Estimates, from a fitted model

# ML-estimated energy of formation [eV per atom]; ML-estimated volume per atom [Å³]; ML-estimated Young's modulus [GPa]; ML-estimated highest phonon frequency ω_max [meV]; ML-estimated thermal conductivity [W m⁻¹ K⁻¹]
Fe2.76B0.014Al0.056O4: -1.73 10.09 210 84 9
Al5H9: 0.01 11.42 44 230 19
EuNdO3: -3.60 15.00 160 68 3.6
CdCl7IK2: -1.32 29.1 17 38 0.49
Ti1.015S1.8O0.2: -1.57 18.57 75 59 2.6
CoFe3N: -0.08 10.76 180 77 12
Ge2Sc0.96Y0.04: -0.63 18.27 140 34 23
F2NaNbO2: -3.01 13.03 90 100 1.8